ML estimates:

When the InP (111)B/TiO2 (110) (P4_2/mnm) heterojunction is calculated with ML-r2SCAN+rVV10 with HSE06 band edges, the valence offset (film less substrate) is 2.5 eV.
When zirconium on the indium site in SnIn2O5 (Cmcm, #63) (in the growth environment that most promotes this defect) is calculated with ML-r2SCAN with HSE06 band edges (remark: further charges may be stable), the formation energy with Fermi level in mid gap is -1.5 eV.
We ran ML-HSE on AcI2Br (0 0 1) (Pmmn, #59) (from the bulk band edges) and found that its ionization energy is 7.1 eV.
We ran ML-r²SCAN on amorphous zirconium-nickel-nitrogen (52 at.% Zr, 31 at.% Ni and 17 at.% N) (remark: a learned potential made the glass) and found that its formation energy is -0.7 eV/atom.
When Zn2MgP2 (P-3m1, #164) is calculated with ML-r²SCAN, the electron effective mass is 0.3 electron masses.
When the F-terminated diamond (111)–IrSi interface is calculated with ML-r2SCAN with HSE06 band edges (remark: this method failed a lab check), the electron barrier is 1.1 eV.
We ran ML-r2SCAN+rVV10 with HSE06 band edges on the W (110)/spinel-structured MgAl2O4 (001) interface and found that its electron barrier is 3.1 eV.
When Sc vacancy in ScNiAs (F-43m) (in the growth that favours it most) is calculated with ML-r2SCAN with HSE06 band edges (remark: further charges may be stable), the formation energy with Fermi level in mid gap is 1.2 eV.
When CrPd12Bi3 (P4/mmm) is calculated with ML-r2SCAN, quasi-harmonic to first order, the mean linear thermal expansion at 300 K by r2SCAN is 14 10⁻⁶/K.
When Mg2NI (Pnma, #62) is calculated with ML-r²SCAN, the shear modulus is 30 GPa.
We ran ML-r²SCAN on Heusler SnNbCo2 and found that its bulk modulus is 190 GPa.
When CdRb2P2O7 (Pnma, #62) is calculated with ML-r²SCAN, the hole mass is 6 m_e.